Formula & Symmetry & Functional & Remark & Result \\
\hline
Sr3CaO12 & P42/nmc & ML-r²SCAN & - & electronic part of the relative permittivity at the r²SCAN level 2.98 \\
Li$_4$Hg$_3$Sn$_2$Se$_9$ & P1, No. 1 & ML-r2SCAN+rVV10 & - & bulk modulus B 31.6 GPa \\
amorphous Hf47Al29Zr24 oxide & - & ML-r²SCAN & a learned potential made the glass & static dielectric constant 17.5 \\
Na$_3$LiCo$_4$O$_8$ & P1, No. 1 & ML-HSE & - & high-frequency dielectric constant ε$_∞$ 4.68 \\